These calculated values have been blurred a little, so none is exact

Compound	System	Functional	Result
α-quartz SiO2	vacancy on the O sublattice adjacent to Hf at a site normally held by Si	approximate HSE06	binding energy (positive if they attract) (Hf_Si(0) + v_O(0) → Hf_Si–v_O(0)) 0.27 eV
monoclinic HfO2	single H interstitial next to interstitial H	approximate HSE06	neutral-state association energy 3.78 eV